# Machine-learning estimates (not first-principles results)

Q: What does ML-r²SCAN give for CaCuGeS4 (P6_1)?
A: The universal anisotropic index is 0.35.

Q: What does ML-r²SCAN give for Ti4SnAl (P1)?
A: The universal anisotropic index is 0.76.

Q: What does ML-r²SCAN give for Ti2Nb2Mo2N (I4/mmm)?
A: The universal anisotropic index is 1.03.

Q: What does ML-r²SCAN give for AsSe3Y4 (I4/mmm)?
A: The universal anisotropic index is 1.92.

Q: What does ML-r²SCAN give for Ni12Sb7Zr2 (P-6)?
A: The universal anisotropic index is 0.156.

Q: What does ML-r²SCAN give for AgGa5Zn6 (C2/m)?
A: The universal anisotropic index is 3.1.

Task: estimate the ML-r²SCAN result for Sc3NiAl3B2 (P-62m).
Answer: universal anisotropic index 0.161

Q: What does ML-r²SCAN give for In3P (I4/mmm)?
A: The universal anisotropic index is 1.40.

Task: estimate the ML-r2SCAN+rVV10 result for C22H28Cs2O14 (P-1).
Answer: universal anisotropic index 4.0

Q: What does ML-r²SCAN give for praseodymium metaphosphate (PrP3O9) (C222_1)?
A: The universal anisotropic index is 1.39.

Task: estimate the ML-r²SCAN result for Ca3Hf3V4Cu2 (P4/mmm).
Answer: universal anisotropic index 0.54

Task: estimate the ML-r²SCAN result for Se5Zr4 (I4/m).
Answer: universal anisotropic index 2.02

Task: estimate the ML-r²SCAN result for PtScZn11 (C2/m).
Answer: universal anisotropic index 0.53

Q: What does ML-r2SCAN+rVV10 give for C2H9InN2 (P4mm)?
A: The universal anisotropic index is 2.07.

Q: What does ML-r²SCAN give for FeIn6Sc5 (Immm)?
A: The universal anisotropic index is 0.55.

Q: What does ML-r²SCAN give for Ga2IrSn (Cmcm)?
A: The universal anisotropic index is 1.07.

Task: estimate the ML-r²SCAN result for As4BeGe2Zn (I-4).
Answer: universal anisotropic index 0.37

Q: What does ML-r²SCAN give for Co4CrRh5 (P2_1/m)?
A: The universal anisotropic index is 0.52.

Task: estimate the ML-r²SCAN result for Ir4Sc3Y (Pma2).
Answer: universal anisotropic index 0.33

Q: What does ML-r²SCAN give for Ca3PdPt2 (P-3m1)?
A: The universal anisotropic index is 0.197.

Task: estimate the ML-r²SCAN result for Ga4YAu5 (P4/mmm).
Answer: universal anisotropic index 2.64

Task: estimate the ML-r²SCAN result for In8PdSr2 (P4/mmm).
Answer: universal anisotropic index 0.075

Q: What does ML-r²SCAN give for S3SbSi2 (Pnma)?
A: The universal anisotropic index is 2.04.

Q: What does ML-r²SCAN give for CoRuTiZn (Pmmm)?
A: The universal anisotropic index is 0.56.

Q: What does ML-r²SCAN give for BGa2Ni5Ru3Ti3Zn8 (R32)?
A: The universal anisotropic index is 0.51.

Task: estimate the ML-r2SCAN+rVV10 result for Bi2LaSr (I4/mmm).
Answer: universal anisotropic index 1.05

Task: estimate the ML-r²SCAN result for Cu6Sc2Si4Sn (C2/m).
Answer: universal anisotropic index 0.40

Task: estimate the ML-r²SCAN result for OSb4Sc2W5 (Cc).
Answer: universal anisotropic index 0.34

Q: What does ML-r²SCAN give for AlIrPd2Sc4 (R-3m)?
A: The universal anisotropic index is 0.41.

Q: What does ML-r²SCAN give for Hf4PtV3 (R-3m)?
A: The universal anisotropic index is 0.192.

Q: What does ML-r²SCAN give for ordered Ba2.5Sr0.5Fe2 (C2/m)?
A: The universal anisotropic index is 2.00.

Q: What does ML-r²SCAN give for Ca3ClSm6 (Amm2)?
A: The universal anisotropic index is 0.34.